Surrogate-model predictions

formula & theory & remark & work of separation [J/m²] \\
\hline
BaZrO$_3$(100) covered by YAg(100) & ML-r²SCAN+rVV10 & this method failed a lab check: work of separation & 1.8 \\
RuSi(100) covered by NdPdBi(100) & ML-r²SCAN+rVV10 & - & 2.65 \\
Fm-3m YH2(111) on Pnma PdGe(111) & ML-r²SCAN+rVV10 & - & 2.04 \\
rock salt-type NaCl(110)–Tl(0001) interface & ML-r²SCAN+rVV10 & this method failed a lab check: a work of adhesion's change between two substrates & 0.35 \\